Estimated by a model fitted to DFT

{"compound": "C-type yttrium sesquioxide", "system": "Y-site Sn paired with O-site Cl (Sn_Y–Cl_O)", "method": "surrogate HSE06", "binding energy (positive if they attract) (Fermi level at the conduction band's bottom) [eV]": 1.06}
{"compound": "zinc monoxide", "system": "interstitial F atom paired with Zn-site Ga (Fᵢ–Ga_Zn)", "method": "ML-estimated HSE06", "binding energy (positive if they attract) (Ga_Zn(+1) + F_i(0) → Ga_Zn–F_i(+1)) [eV]": 0.06}
{"compound": "aluminium nitride", "system": "Al-site Zr paired with Al-site Fe (Zr_Al–Fe_Al)", "method": "surrogate HSE06", "binding energy (positive if they attract) (between neutral defects) [eV]": 2.08}
{"compound": "zinc monoselenide", "system": "Zn-site Na paired with Zn-site Al (Na_Zn–Al_Zn)", "method": "ML-estimated HSE06", "binding energy (positive if they attract) (Al_Zn(+1) + Na_Zn(-1) → Al_Zn–Na_Zn(0)) [eV]": 0.46}
{"compound": "zinc-blende GaAs", "space_group": "F-43m", "system": "interstitial H next to interstitial Li", "method": "ML-HSE06", "binding energy (positive if they attract) (between neutral defects) [eV]": 1.69}
{"compound": "α-quartz SiO2", "space_group": "P3221", "system": "interstitial Li next to interstitial Na", "method": "ML-estimated HSE06", "binding energy (positive if they attract) (Li_i(+1) + Na_i(+1) → Li_i–Na_i(+2)) [eV]": -1.1}
{"compound": "alpha-quartz GeO2", "space_group": "P3121", "system": "Al on Ge's site next to interstitial F", "method": "ML-HSE06", "binding energy (positive if they attract) (between neutral defects) [eV]": 1.2}
{"compound": "wurtzite GaN", "space_group": "P63mc", "system": "As on Ga's site next to Nb on Ga's site", "method": "ML-predicted HSE06", "binding energy (positive if they attract) (As_Ga(+1) + Nb_Ga(+1) → As_Ga–Nb_Ga(+2)) [eV]": 0.42}
{"compound": "alpha-aluminum(III) oxide", "system": "Al-site Mg paired with Al-site Mg (Mg_Al–Mg_Al)", "method": "ML-estimated HSE06", "binding energy (positive if they attract) (Mg_Al(-1) + Mg_Al(-1) → Mg_Al–Mg_Al(-2)) [eV]": -0.51}
{"compound": "zinc blende boron monoarsenide", "system": "interstitial Na atom paired with As-site Te (Naᵢ–Te_As)", "method": "surrogate HSE06", "binding energy (positive if they attract) (between neutral defects) [eV]": -0.07}
{"compound": "β-Si3N4", "space_group": "P63/m", "system": "B on Si's site next to interstitial Fe", "method": "ML-predicted HSE06", "binding energy (positive if they attract) (B_Si(-1) + Fe_i(0) → B_Si–Fe_i(-1)) [eV]": 0.48}
{"compound": "4H-SiC", "space_group": "P63mc", "system": "interstitial K next to interstitial O", "method": "ML-predicted HSE06", "binding energy (positive if they attract) (K_i(+1) + O_i(0) → K_i–O_i(+1)) [eV]": 0.73}
{"compound": "m-hafnium(IV) oxide", "system": "O-site Se paired with Hf-site Mg (Se_O–Mg_Hf)", "method": "ML-estimated HSE06", "binding energy (positive if they attract) (Mg_Hf(0) + Se_O(+4) → Mg_Hf–Se_O(+4)) [eV]": 3.99}
{"compound": "ceria (CeO2)", "space_group": "Fm-3m", "system": "Ga on O's site next to Hf on Ce's site", "method": "estimated HSE06", "binding energy (positive if they attract) (Ga_O(+5) + Hf_Ce(0) → Ga_O–Hf_Ce(+5)) [eV]": 0.87}
{"compound": "diamond-cubic Ge", "space_group": "Fd-3m", "system": "interstitial Be next to interstitial Be", "method": "ML-predicted HSE06", "binding energy (positive if they attract) (Be_i(0) + Be_i(+2) → Be_i–Be_i(+2)) [eV]": 1.17}
{"compound": "2H-tungsten(IV) selenide", "system": "W-site Sc paired with W-site Re (Sc_W–Re_W)", "method": "ML-predicted HSE06", "binding energy (positive if they attract) (Fermi level at the valence band's top) [eV]": 0.33}